Properties predicted by machine learning:

ML-r2SCAN meta-GGA run on orthorhombic Ca₃In₅Ga₆ in Immm, No. 71 finished: energy of cohesion = 2.87 eV atom⁻¹
ML-r2SCAN meta-GGA run on Ca2Pt3Zn4As in P-4m2 finished: energy of cohesion = 3.69 eV atom⁻¹
ML-r2SCAN meta-GGA run on monoclinic Ca₃LaCoAs₄ in Pc, No. 7 finished: energy of cohesion = 4.09 eV atom⁻¹
ML-r²SCAN+rVV10 run on monoclinic Sc₂Mn₂C₃ in C2/m, No. 12 finished: energy of cohesion = 5.95 eV atom⁻¹
ML-r2SCAN meta-GGA run on CaYBiPRh5 in P4/mmm finished: energy of cohesion = 5.00 eV atom⁻¹
ML-r2SCAN meta-GGA run on tetragonal Ce₂In₅AsS₉ in P-42c, No. 112 finished: energy of cohesion = 4.03 eV atom⁻¹
ML-r2SCAN meta-GGA run on rhombohedral Hf₂VS₃ in R-3m, No. 166 finished: energy of cohesion = 5.82 eV atom⁻¹
ML-r²SCAN+rVV10 run on orthorhombic K₃Li₄YCuI₁₁ in Imm2, No. 44 finished: energy of cohesion = 3.06 eV atom⁻¹
ML-r2SCAN meta-GGA run on K5GaGe2 in P2/c finished: energy of cohesion = 2.03 eV atom⁻¹
ML-r2SCAN meta-GGA run on hexagonal Ti₅Hf₃O in P6₃/mcm, No. 193 finished: energy of cohesion = 5.69 eV atom⁻¹
ML-r2SCAN meta-GGA run on CaNiBN in P4/nmm finished: energy of cohesion = 5.36 eV atom⁻¹
ML-r2SCAN meta-GGA run on orthorhombic RhCa in Pnma, No. 62 finished: energy of cohesion = 4.19 eV atom⁻¹